Compound	Space group	System	Theory	Remark	Ionization potential [eV]
(31-1) monoclinic PrMoO<sub>4</sub> surface	#15	from the bulk band edges	ML-r2SCAN+U	4f levels left out	5.06
(021) orthorhombic BaFe<sub>2</sub>OSe<sub>2</sub> surface	#59	from the bulk band edges	ML-HSE06	-	5.04
SrHg2Bi2	I41/amd	(001) surface, from the bulk band edges	ML-HSE06	-	4.39
(20-1) monoclinic CsCoZr<sub>2</sub>O<sub>6</sub> surface	#15	from the bulk band edges	ML-r2SCAN+U	-	4.82